ML-r²SCAN predicts that the Ca-Pt-Sn compound CaPt4Sn12 (space group Im-3) has a R(633 nm) of 53 %.

ML-r²SCAN predicts that the Sn-Ta-Rh compound SnTa2Rh3 (space group P4/mmm) has a R(633 nm) of 55 %.

ML-r²SCAN gives the Y-Ir compound Y6Ir5 (space group Immm) a R(633 nm) of 60 %.

ML-r²SCAN gives Er2InCoGe4Pt5 (space group I-42m) a R(633 nm) of 50 %.

ML-r²SCAN predicts that BW8 (space group R-3m) has a R(633 nm) of 57 %.

ML-r²SCAN gives the Nb-Cu-Ni-Ru compound Nb3Cu4NiRu4 (space group C2/m) a R(633 nm) of 61 %.

ML-r²SCAN predicts that Ti3AlGe2Mo4W8 (space group P212121) has a R(633 nm) of 58 %.

ML-r²SCAN gives BaMg3Ge2 (barium magnesium germanide) (space group C2/m) a R(633 nm) of 49 %.

ML-r²SCAN predicts that the Y-Mg-Pd compound Y3MgPd8 (space group R3m) has a R(633 nm) of 57 %.

ML-r²SCAN gives the Hf-Ru-Ag compound Hf2RuAg (space group P4/mmm) a R(633 nm) of 53 %.

ML-r²SCAN gives Mg6In5Te (magnesium indium telluride) (space group Cmmm) a R(633 nm) of 72 %.

ML-r²SCAN gives the Y-In-Ag compound Y9In8Ag6 (space group I4/mmm) a R(633 nm) of 56 %.

ML-r²SCAN gives NiZr6C4 (nickel zirconium carbide) (space group Cmcm) a R(633 nm) of 45 %.

ML-r²SCAN gives Ca3Ir2Pd6Pt4 (space group I4mm) a R(633 nm) of 64 %.

ML-r²SCAN predicts that Y2TiZrAs4 (yttrium titanium zirconium arsenide) (space group P2/m) has a R(633 nm) of 37 %.

ML-r2SCAN+rVV10 gives AgHg2InO4 (silver mercury indium oxide) (space group Cm) a R(633 nm) of 19 %.

ML-r2SCAN+rVV10 gives the Np-Pd-Bi compound NpPdBi2 (space group P4/nmm) a R(633 nm) of 54 %.

ML-r²SCAN gives Sr4LiY2MgNi4 (space group P-6m2) a R(633 nm) of 56 %.

ML-r²SCAN gives TiCr2Te2P (space group Pm) a R(633 nm) of 42 %.

ML-r²SCAN predicts that the La-Y-In compound La8Y2In (space group C2/m) has a R(633 nm) of 67 %.

ML-r²SCAN gives Pd6Si5Ag (space group Immm) a R(633 nm) of 57 %.

ML-r²SCAN predicts that the Ag-Au compound Ag4Au5 (space group I4/mmm) has a R(633 nm) of 93 %.

ML-r²SCAN predicts that the Nb-Mn compound NbMn5 (space group Cmmm) has a R(633 nm) of 53 %.

ML-r²SCAN predicts that the Zr-Ti-Mn-Cu compound ZrTiMn4Cu2 (space group P4mm) has a R(633 nm) of 56 %.